Q: What does ML-DFT-HSE06 give for RbCuS in I4/mmm?
A: The estimated band gap is 2.76 eV.

Q: What does ML-r2SCAN+rVV10 give for NH4Al(FCN)2 in C2/c?
A: The hole mass is 2.89 m_e.

Task: estimate the ML-r2SCAN with hybrid band edges result for amorphous Be0.9Si0.1O1.1 on monolayer MoTe2 (remark: a learned potential made the glass; this method failed a lab check).
Answer: electron barrier 3.10 eV

Task: estimate the ML-DFT-r2SCAN result for LiAl2BO5 in C2/c.
Answer: formation energy -2.92 eV/atom

Task: estimate the ML-DFT-PBEsol result for K9CaCuGe6 in Pm-3n.
Answer: shear modulus 10.5 GPa

Q: What does ML-DFT-r2SCAN give for calcium dioxide (CaO2) in P2_1/c?
A: The estimated band gap is 3.68 eV.

Q: What does an ML model of a dielectric-dependent hybrid + spin-orbit coupling give for CaSn0.5Ge0.5O3/NaTaO3, (001) orientation, at the in-plane lattice constant of Sr0.5Ca0.5HfO3 (remark: this method failed a lab check)?
A: The electron barrier from the first layer into the second is 0.33 eV.

Task: estimate the ML-r2SCAN+rVV10 result for bilayer IrNiTe4 (remark: this method failed a lab check).
Answer: work of separation 0.747 J/m²

Q: What does ML-r2SCAN+D3 give for a-SiTeSeS (atomic ratio Si:Te:Se:S = 28:19:34:19) (remark: a learned potential made the glass)?
A: The formation energy is -0.34 eV/atom.

Q: What does ML-r2SCAN+U give for NaPuO3 in P-1?
A: The hole mass is 6.1 m_e.

Task: estimate the ML-r2SCAN+rVV10 result for the Zr(0001)/single-layer arsenene contact.
Answer: unrelaxed work of separation 4.05 J/m²

Task: estimate the ML-DFT-HSE06 result for K4(PO3)2·3H2O in C2/c.
Answer: electronic permittivity 2.25